A fitted model's guesses for known or invented materials (not first-principles results).

With ML-HSE06, we obtain for Ga_P in Ba₃In₂P₄ (#58) (remark: further charges may be stable) a transition level ε(+/0) measured from the VBM of 0.3 eV.